| Formula | Symmetry | Functional | Average interband dielectric loss factor ε″ over the 800–2500 nm band |
|---|---|---|---|
| YPtCu | Pnma | ML-DFT-r2SCAN | 35.4 |